Estimated by a model fitted to DFT

LaRh2(111)/PdF4(010) interface; ML-predicted r2SCAN+rVV10 (remark: this method failed a lab check: work of separation); work of separation 7.02 J/m²
PdSi(011)/YTaO4(001) interface; ML-predicted r2SCAN+rVV10 (remark: this method failed a lab check: work of separation); work of separation 1.22 J/m²
Im-3m Na(110) on P63/mmc Lu(0001); ML-predicted r2SCAN+rVV10; work of separation 1.1 J/m²
YIr2(110)/ZrIr3(100) interface; ML-predicted r2SCAN+rVV10; work of separation 4.55 J/m²
Ti(10-11)/Ti3AlC2(0001) interface; ML-predicted r2SCAN+rVV10; work of separation 4.06 J/m²
Gd2BiO2(001)/CaP(10-10) interface; ML-predicted r2SCAN+rVV10 (remark: this method failed a lab check: work of separation); work of separation 1.65 J/m²
TiO(20-1)/AuSn4(010) interface; ML-predicted r2SCAN+rVV10; work of separation 1.61 J/m²
HoTl(111)/TiAl3(101) interface; ML-predicted r2SCAN+rVV10; work of separation 2.6 J/m²
P63/mcm Hf5Si3(0001) on Fm-3m NdS(100); ML-predicted r2SCAN+rVV10; work of separation 1.88 J/m²
AlAs(110)/cubic CdS(100) interface; ML-predicted r2SCAN+rVV10; work of separation 1.24 J/m²
Fd-3m LaNi2(100) on Pnma Sr2Si(001); ML-predicted r2SCAN+rVV10 (remark: this method failed a lab check: work of separation); work of separation 1.78 J/m²
Ti2C(110)/Fe3O4(110) interface; ML-predicted r2SCAN+rVV10; work of separation 6.55 J/m²
Pmmn TaNi3(001) on Cc Cu2SiSe3(010); ML-predicted r2SCAN+rVV10 (remark: this method failed a lab check: work of separation); work of separation 2.44 J/m²
Zr(0001) on LaOCl(001) (matlockite structure); ML-predicted r2SCAN+rVV10 (remark: this method failed a lab check: a work of adhesion's change between two substrates); work of separation 0.9 J/m²
Fm-3m LaMg3(110) on P21/c Pd7Se2(10-1); ML-predicted r2SCAN+rVV10; work of separation 3.25 J/m²
NiSi2(111)/Pt3Si(11-1) interface; ML-predicted r2SCAN+rVV10; work of separation 3.12 J/m²
Cmcm Sr2Ta2O7(010) on P4mm BaTiO3(110); ML-predicted r2SCAN+rVV10; work of separation 1.1 J/m²
W2C(101)/Rh(111) interface; ML-predicted r2SCAN+rVV10; work of separation 4.91 J/m²
NbB2(0001)/Ba4Ta2O9(0001) interface; ML-predicted r2SCAN+rVV10 (remark: this method failed a lab check: work of separation); work of separation 0.63 J/m²
Zn2PN3(100)/BiTaO4(010) interface; ML-predicted r2SCAN+rVV10; work of separation 1.13 J/m²
P4/mmm FePt(101) on Pnma NiGe(001); ML-predicted r2SCAN+rVV10; work of separation 2.67 J/m²
MnPd(101)/AgAlSe2(101) interface; ML-predicted r2SCAN+rVV10 (remark: this method failed a lab check: work of separation); work of separation 1.56 J/m²
TiSb2(101)/Cu3Al(100) interface; ML-predicted r2SCAN+rVV10; work of separation 1.98 J/m²
YSi(111)/Ta5B6(010) interface; ML-predicted r2SCAN+rVV10; work of separation 3.39 J/m²
V-terminated VB2(0001) covered by Au(111); ML-predicted r2SCAN+rVV10 (remark: this method has passed no lab check, and failed one on pairs that react); work of separation 4.3 J/m²
Ti3AlC(100)/HgIn(10-14) interface; ML-predicted r2SCAN+rVV10; work of separation 2 J/m²
hexagonal Co(10-10)/LaCuOSe(101) interface; ML-predicted r2SCAN+rVV10 (remark: this method failed a lab check: work of separation); work of separation 1.8 J/m²
TaB(111) covered by Ag(111); ML-predicted r2SCAN+rVV10 (remark: this method has passed no lab check, and failed one on pairs that react); work of separation 2.52 J/m²
Fm-3m ZrN(100) on Cmcm CaPtO3(001); ML-predicted r2SCAN+rVV10 (remark: this method failed a lab check: work of separation); work of separation 2.62 J/m²
P63/mmc Ti(10-10) on F-43m GaSb(110); ML-predicted r2SCAN+rVV10 (remark: this method failed a lab check: work of separation); work of separation 2.83 J/m²
KBr(100)/CaF2(111) interface; ML-predicted r2SCAN+rVV10; work of separation 0.24 J/m²
VC(110) covered by Ru(0001); ML-predicted r2SCAN+rVV10 (remark: this method has passed no lab check, and failed one on pairs that react); work of separation 5.34 J/m²